ML-DFT (r2SCAN) gives orthorhombic Al₂CaTe₄ (C222₁) a heat capacity per unit mass at constant volume and 298 K of 0.276 J/(g K).
ML-DFT (r2SCAN) predicts that monoclinic GaKGe₂O₆ (C2/c) has a heat capacity per unit mass at constant volume and 298 K of 0.532 J/(g K).
ML-DFT (r2SCAN) gives monoclinic Ca₄Ho₈Ba₅O₂₁ (P2₁) a heat capacity per unit mass at constant volume and 298 K of 0.323 J/(g K).
ML-DFT (r2SCAN) gives orthorhombic VLa₃O₇ (Pnma) a heat capacity per unit mass at constant volume and 298 K of 0.382 J/(g K).